Output of a DFT surrogate for real and hypothetical materials (not simulated directly):

Within ML-r2SCAN, melt-quenched amorphous Si-Y (48 at.% Y, balance Si) (remark: a learned potential made the glass) is found to have a mass density ρ_m of 4.21 g/cm^3.

Within ML-r2SCAN+rVV10, melt-quenched amorphous tantalum lanthanum tellurium oxide (Ta0.71La0.23Te0.06O2.24) (remark: a learned potential made the glass) is found to have a mass density ρ_m of 7.31 g/cm^3.

amorphous Sn77Zn14Cu9 oxide was studied in ML-r2SCAN+rVV10 (remark: a learned potential made the glass), where its mass density ρ_m equals 6.45 g/cm^3.

Within ML-r2SCAN+rVV10, melt-quenched amorphous Sb-Ge-Te-Se (38 at.% Ge, 17 at.% Te and 4 at.% Se, balance Sb) (remark: a learned potential made the glass) is found to have a mass density ρ_m of 5.74 g/cm^3.

Within ML-r2SCAN, amorphous Ni57Co29Ti14 (remark: a learned potential made the glass) is found to have a mass density ρ_m of 8.31 g/cm^3.

melt-quenched amorphous Se-Si-Te (27 at.% Si and 24 at.% Te, balance Se) was studied in ML-r2SCAN+rVV10 (remark: a learned potential made the glass), where its mass density ρ_m equals 3.83 g/cm^3.

Within ML-r2SCAN+rVV10, melt-quenched amorphous S-As-Lu (28 at.% As and 4 at.% Lu, balance S) (remark: a learned potential made the glass) is found to have a mass density ρ_m of 2.99 g/cm^3.

Within ML-r2SCAN+rVV10, a-Ga-Nb-Ge (29 at.% Nb and 22 at.% Ge, balance Ga) (remark: a learned potential made the glass) is found to have a mass density ρ_m of 7.06 g/cm^3.

Within ML-r2SCAN+rVV10, melt-quenched amorphous ITZO (Zn:In:Sn = 55:35:10) (remark: a learned potential made the glass) is found to have a mass density ρ_m of 6.28 g/cm^3.

melt-quenched amorphous silicon gallium oxide (Si0.79Ga0.21O1.895) was studied in ML-r2SCAN+rVV10 (remark: a learned potential made the glass), where its mass density ρ_m equals 2.60 g/cm^3.

melt-quenched amorphous magnesium lanthanum silicon sodium oxide (Mg0.38La0.3Si0.17Na0.15O1.245) was studied in ML-r2SCAN+rVV10 (remark: a learned potential made the glass), where its mass density ρ_m equals 4.25 g/cm^3.

Within ML-r2SCAN+rVV10, melt-quenched amorphous aluminum scandium hafnium oxide (Al0.38Sc0.33Hf0.29O1.645) (remark: a learned potential made the glass) is found to have a mass density ρ_m of 5.56 g/cm^3.

Within ML-r2SCAN, melt-quenched amorphous Cu-N-Si (32 at.% N and 5 at.% Si, balance Cu) (remark: a learned potential made the glass) is found to have a mass density ρ_m of 5.95 g/cm^3.

Within ML-r2SCAN+rVV10, melt-quenched amorphous SiYON (28.1 at.% Si, 10.4 at.% Y, 40.6 at.% O and 20.9 at.% N) (remark: a learned potential made the glass) is found to have a mass density ρ_m of 3.45 g/cm^3.

a-Zr-Ta (12 at.% Ta, balance Zr) was studied in ML-r2SCAN (remark: a learned potential made the glass), where its mass density ρ_m equals 7.50 g/cm^3.

amorphous Sb55As10Te35 was studied in ML-r2SCAN+rVV10 (remark: a learned potential made the glass), where its mass density ρ_m equals 5.98 g/cm^3.

Within ML-r2SCAN+rVV10, melt-quenched amorphous silicon calcium zirconium oxide (Si0.47Ca0.46Zr0.07O1.54) (remark: a learned potential made the glass) is found to have a mass density ρ_m of 2.97 g/cm^3.

Within ML-r2SCAN+rVV10, melt-quenched amorphous YSiON (36.8 at.% Y, 7 at.% Si, 30.4 at.% O and 25.9 at.% N) (remark: a learned potential made the glass) is found to have a mass density ρ_m of 4.86 g/cm^3.

melt-quenched amorphous Se-Ga-S-Ge (27 at.% Ga, 16 at.% S and 3 at.% Ge, balance Se) was studied in ML-r2SCAN+rVV10 (remark: a learned potential made the glass), where its mass density ρ_m equals 4.23 g/cm^3.

Within ML-r2SCAN+rVV10, melt-quenched amorphous 56ZnO-25TiO2-15SnO2-4SiO2 (mol%) (remark: a learned potential made the glass) is found to have a mass density ρ_m of 5.28 g/cm^3.

melt-quenched amorphous zinc indium aluminum oxide (Zn0.49In0.3Al0.21O1.255) was studied in ML-r2SCAN+rVV10 (remark: a learned potential made the glass), where its mass density ρ_m equals 5.50 g/cm^3.

amorphous Si79Y21 oxynitride with 30% N was studied in ML-r2SCAN+rVV10 (remark: a learned potential made the glass), where its mass density ρ_m equals 3.22 g/cm^3.

melt-quenched amorphous As-Se-Nb (32 at.% Se and 22 at.% Nb, balance As) was studied in ML-r2SCAN+rVV10 (remark: a learned potential made the glass), where its mass density ρ_m equals 5.12 g/cm^3.

melt-quenched amorphous As-Sb-Te-Sn (18 at.% Sb, 17 at.% Te and 11 at.% Sn, balance As) was studied in ML-r2SCAN+rVV10 (remark: a learned potential made the glass), where its mass density ρ_m equals 5.65 g/cm^3.

Within ML-r2SCAN, a-Au-Ba-Mo (39 at.% Ba and 14 at.% Mo, balance Au) (remark: a learned potential made the glass) is found to have a mass density ρ_m of 8.62 g/cm^3.

amorphous Co71Zr25Si4 oxide was studied in ML-r2SCAN+rVV10 (remark: a learned potential made the glass), where its mass density ρ_m equals 5.42 g/cm^3.

amorphous Si50P23N17Ti10 oxide was studied in ML-r2SCAN+rVV10 (remark: a learned potential made the glass), where its mass density ρ_m equals 2.63 g/cm^3.

amorphous Ir49Ta32Nb19 oxide was studied in ML-r2SCAN+rVV10 (remark: a learned potential made the glass), where its mass density ρ_m equals 7.18 g/cm^3.

amorphous Ge34Si20Se46 was studied in ML-r2SCAN+rVV10 (remark: a learned potential made the glass), where its mass density ρ_m equals 4.14 g/cm^3.

Within ML-r2SCAN+rVV10, melt-quenched amorphous tin zinc aluminum oxide (Sn0.91Zn0.04Al0.05O1.935) (remark: a learned potential made the glass) is found to have a mass density ρ_m of 6.44 g/cm^3.

amorphous Mo56P44 oxide was studied in ML-r2SCAN+rVV10 (remark: a learned potential made the glass), where its mass density ρ_m equals 3.86 g/cm^3.

melt-quenched amorphous yttrium potassium zirconium oxide (Y0.71K0.22Zr0.07O1.315) was studied in ML-r2SCAN+rVV10 (remark: a learned potential made the glass), where its mass density ρ_m equals 4.63 g/cm^3.